compound & method & remark & E-modulus [GPa] \\
\hline
non-crystalline Ge24S40Te36 & ML-r²SCAN+rVV10 & a learned potential made the glass & 17.8 \\
non-crystalline Si0.66B0.31H0.03 (mass density 2.071 g cm⁻³) & ML-r²SCAN+rVV10 & a learned potential made the glass & 108 \\
non-crystalline Si0.72Y0.21Al0.07OxNy (N/(N+O) = 0.24) & ML-r²SCAN+rVV10 & a learned potential made the glass & 111 \\
non-crystalline Sn0.59Si0.35In0.06O1.97 & ML-r²SCAN+rVV10 & a learned potential made the glass & 93 \\